Rough figures, taken from calculations and perturbed at random

Task: estimate the approximate hybrid DFT (HSE06) result for a nitrogen–hydrogen defect pair (N<sub>O</sub>–H<sub>i</sub>) in monoclinic hafnium(IV) oxide [P2<sub>1</sub>/c, no. 14].
Answer: (0/2-) defect level above the top of the valence band 4.86 eV